formula, space group, case, theory, result
La3Mn4Sn4, Immm, -, ML-r2SCAN, "abs. cross section per particle volume (small sphere in water, 400–700 nm) 14.1 μm²/μm³"
BaMn2As2, I4/mmm, -, ML-r2SCAN, T_D derived from the average phonon frequency 274 K
K6CaO4, P63mc, "(10-10)-oriented surface, from the bulk band edges", ML-HSE06, electron affinity χ -0.65 eV
Sc6SiAl2, P4/mmm, -, ML-r2SCAN, mean imaginary dielectric constant ε₂ due to interband transitions at wavelengths of 800 to 2500 nm 32.6
YCuMg4, Cmcm, -, ML-r2SCAN, maximum plasma frequency 5.17 eV
Mg3Sc2N4, P-3m1, -, ML-r2SCAN, magnetic moment 0.000 μB/atom
CaPt2B2, I4/mmm, -, ML-r2SCAN, reflectance (λ = 550 nm) 50.5 %
CaMgCdAs2, P3m1, -, ML-r2SCAN, optical index n 3.12
PuSiPO, Pmc21, -, ML-r2SCAN, average elastic wave velocity v_m 2.76 km/s
LaPtCoP2, P4/nmm, -, ML-r2SCAN, longitudinal speed of sound 5.28 km/s
Si12H10N10Zn, P-1, -, ML-r2SCAN+SOC, spin-splitting strength α in the conduction band 0.0000 eV Å
Ni12MgPt3, P4/mmm, -, ML-r2SCAN, cohesive energy per atom 4.76 eV atom⁻¹
Zr6In4B3Pt13, P4/mmm, -, ML-r2SCAN, reflectance at the dip minimum 46.7 %
LiTa16Os7O48, C2/m, -, ML-r2SCAN+U, calculated density 10.0 g cm⁻³
Ca2Rh3AgIn4, P-4m2, -, ML-r2SCAN, DOS at the Fermi level (SOC included) 0.491 per eV per atom
C12H8Br2N2O2Os, Pc, -, ML-r2SCAN+rVV10 shifted to the HSE06 gap, long-wavelength birefringence 0.244